Within ML-HSE06 with spin–orbit coupling, the InAlP (In content 62.5%)/InAlAs (In content 56.25%) heterojunction (substrate: ZnS<sub>0.625</sub>Te<sub>0.375</sub>(110)) (remark: this method failed a lab check) is found to have a CBM of the second layer relative to the first layer of -0.25 eV.

Within ML-r2SCAN+rVV10, Cs<sub>2</sub>ReBr<sub>6</sub> (I4/mmm) is found to have a predicted bandgap energy of 1.67 eV.

2L-BiCl<sub>3</sub> (SG 12) was studied in ML-r2SCAN+rVV10 (remark: this method failed a lab check), where its interfacial work of separation equals 0.192 J/m^2.

Within ML-r²SCAN, Tl<sub>3</sub>Pt<sub>2</sub>Ta<sub>3</sub>Te<sub>10</sub> (C2/m) is found to have a predicted bandgap energy of 0.17 eV.

Within an ML model of a dielectric-dependent hybrid with spin–orbit coupling, the β-Al<sub>0.5</sub>In<sub>0.25</sub>Ga<sub>1.25</sub>O<sub>3</sub>/β-Al<sub>1.25</sub>In<sub>0.25</sub>Ga<sub>0.5</sub>O<sub>3</sub> heterojunction (substrate: β-Al<sub>1.5</sub>In<sub>0.5</sub>O<sub>3</sub>(010)) (remark: this method failed a lab check) is found to have a VBM of the first layer relative to the second layer of 0.26 eV.

Within ML-r2SCAN+rVV10, Cs<sub>3</sub>AlInP<sub>3</sub> (P2<sub>1</sub>) is found to have a hole effective mass of 2.26 m0.

Within ML-r²SCAN, Li<sub>2</sub>Zn<sub>5</sub>AsRh<sub>4</sub>Au<sub>4</sub> (0001) (P-3m1) is found to have a surface energy of 0.76 J/m^2.

Within ML-r²SCAN, K<sub>2</sub>Cu<sub>4</sub>S<sub>3</sub> (11-1) (C2/m) is found to have a surface energy of 0.36 J/m^2.

Within ML-r2SCAN+U, PoTa<sub>12</sub>O<sub>30</sub> (P1) is found to have a predicted bandgap energy of 0.85 eV.

the orthorhombic CaTiO<sub>3</sub>(010)/cubic GaP(111)B interface was studied in ML-r2SCAN+rVV10 (remark: this method failed a lab check), where its separation work equals 1.30 J/m^2.

Sr<sub>3</sub>Hf<sub>2</sub>VO<sub>9</sub> (C2/m) was studied in ML-HSE, where its predicted bandgap energy equals 2.69 eV.

W on Zr's site in BaZrO3 (R-3c) was studied in ML-HSE (remark: further charges may be stable), where its (-/0) thermodynamic transition level above the valence band edge equals 4.27 eV.

Within ML-r²SCAN, YNi<sub>4</sub>Ga (111) (F-43m) is found to have a meta-GGA (r2SCAN) adsorption energy for *H of -0.94 eV.

Within an ML model of a dielectric-dependent hybrid with spin–orbit coupling, the La<sub>0.5</sub>Bi<sub>0.5</sub>Al<sub>0.75</sub>Sc<sub>0.25</sub>O<sub>3</sub>/BaTiO<sub>3</sub> heterojunction (substrate: BaSnO<sub>3</sub>(001)) (remark: this method failed a lab check) is found to have a CBM of the second layer relative to the first layer of -1.07 eV.

Within ML-r²SCAN, AgNbN<sub>2</sub> (I-42d) is found to have a static dielectric constant of 15.0.

YPd8Te2 (C2/m) was studied in ML-r²SCAN, where its intraband plasma frequency equals 3.22 eV.

GeAsSe glass (atomic ratio Ge:As:Se = 10:14:76) was studied in ML-r2SCAN+rVV10 (remark: a learned potential made the glass), where its density ρ equals 4.26 g cm⁻³.

Within ML-r²SCAN, Ru with O in solid solution (650 K) is found to have a free energy of grain boundary segregation of -1.45 eV.

amorphous In61Si22Sn13Ti4 oxide was studied in ML-r2SCAN+rVV10 (remark: a learned potential made the glass), where its modulus of elasticity equals 100 GPa.

Ga2TiFeO6 (R3) was studied in ML-r2SCAN+U and HSE06, where its optical permittivity ε<sub>opt</sub> equals 4.66.

Within ML-r²SCAN, La<sub>2</sub>Zr<sub>5</sub>Ga<sub>2</sub>Sb<sub>2</sub> (C2) is found to have a predicted bandgap energy of 0.00 eV.

Within ML-r2SCAN+rVV10, C<sub>14</sub>H<sub>12</sub>BrF<sub>3</sub>O<sub>2</sub> (P2<sub>1</sub>) is found to have a hole effective mass of 10.7 m0.

the cubic HfN(100)/hexagonal Zr(10-11) interface, fit 2 was studied in ML-r2SCAN+rVV10 (remark: this method failed a lab check), where its separation work equals 3.15 J/m^2.

Mg12Al2GaPd3Au6 (P1) was studied in ML-r²SCAN, where its predicted bandgap energy equals 0.00 eV.